The following values are all machine-learning estimates of the named functional's results, rather than calculations or measurements. Some random noise has been added.

If you need the neutral-pair binding energy for an extra Al atom between lattice sites and interstitial H on neighbouring sites in wurtzite GaN, surrogate HSE06 gives 1.01 eV.
[surrogate HSE06] The neutral-pair binding energy (positive when the pair is more stable than its separate neutral parts) for a single Se atom replacing Ge and substitutional Hf on the Ge site in adjacent positions in the Ge lattice is 1.7 eV.
Method: surrogate HSE06; property: neutral-pair binding energy; structure: interstitial H immediately neighbouring the Sr-on-Ti substitution in anatase TiO2; value: about 3.38 eV.
The surrogate r2SCAN value of the minimum segregation energy (interface minus semiconductor interior, at the most favourable site) for substitutional N on the Si site sitting between the EuSi2 film and the Si(001) surface (remark: an idealized interface) is -4.65 eV.
Result for one In atom in place of a host Ti atom as a nearest neighbour of the Si-on-O substitution in anatase TiO2, surrogate HSE06 level, neutral-state binding energy: about 1.2 eV.
Estimated relaxed separation energy per unit area for Pb(001) on TaN-ended TaN(11-21) (ε-TaN structure) with O at 0.89 monolayer coverage between them (remark: this method has passed no lab check, and failed one on pairs that react) (surrogate r2SCAN+rVV10): about 0.7 J/m2.
The surrogate HSE06 functional places the pair binding strength (energy by which the neutral pair lies below its separate neutral constituents) for a pair of adjacent defects in fluorite CaF2 comprising W at a site normally held by Ca and a single Co atom replacing Ca at 1.1 eV.
Within surrogate r2SCAN, the segregation energy (best interface site versus semiconductor bulk, negative values favour pile-up) for one F atom in an interstitial position at the boundary between Si(001) and a film of amorphous La2O3 (remark: an idealized interface; a learned potential made the glass) comes to -2.0 eV.
Based on surrogate HSE06, the cumulative binding energy for a dopant-vacancy complex of composition Bi2Al2V in silicon (remark: all defects neutral) is estimated at about 6.13 eV.
The table lists the surrogate HSE06 complex binding energy (sum of the two neutral formation energies minus that of the neutral pair) for one Mo atom in an interstitial position paired with substitutional vanadium on the Hf site at nearest-neighbour distance in HfO2 (P21/c) as about 2.3 eV.
Checked the surrogate HSE06 defect binding energy (pair and separate parts all uncharged, positive means bound) for AlAs containing the Br_As substitutional defect and Sb substituting for As as nearest neighbours and got 0.28 eV.
Density functional theory with surrogate HSE06 puts the neutral-state binding energy for a single Pt atom replacing Ge as a nearest neighbour of Au at a site normally held by Si in SiGe, ordered as zinc blende (the real alloy is random) at 0.2 eV.
Based on surrogate HSE06, the binding energy (neutral pair relative to its separate neutral parts, positive if bound) for an interstitial Ni atom immediately neighbouring C on the Ga sublattice in GaP is estimated at 1.6 eV.
Here the best-site segregation energy (interface minus semiconductor interior) for Fe at an interstitial site where PtGe2 meets Ge(111) (remark: an idealized interface) is given by surrogate r2SCAN as -2.7 eV.
What does surrogate r2SCAN+rVV10 give for the relaxed work of adhesion of rock salt-type TiN(110) covered first with N at 0.38 monolayer coverage and then with Ca(111) (remark: this method has passed no lab check, and failed one on pairs that react)? 2.89 J/m².
Next is an interface holding 3.4 Cl atoms per square nanometre between Cu(111) and ZrN(110) (rock salt structure) (remark: not checked against measurements), where surrogate r2SCAN puts the interfacial work of separation (both surfaces relaxed, impurity retained by the one that binds it more strongly) at about 0.09 J/m2.
Applied to the Nb interstitial placed at the PdGa-on-Si(111) interface (remark: an idealized interface), surrogate r2SCAN gives the segregation energy per dopant atom as about -1.45 eV.
For Bi(0001) in contact with MgB-ended aluminium diboride-type MgB2(10-14) across an interface containing C impurities at 1.2e15 cm⁻² (remark: this method has passed no lab check, and failed one on pairs that react), we find the surrogate r2SCAN+rVV10 work of separation to be 0.5 J/m2.
